Values estimated by a neural network

When AlOF (aluminium oxyfluoride) (#148) is calculated with ML-r2SCAN shifted to the HSE06 gap, the index of refraction at 589 nm is 1.5.

We ran ML-r2SCAN shifted to the HSE06 gap on FrSeF6 (Fmm2) and found that its index of refraction at 589 nm is 1.6.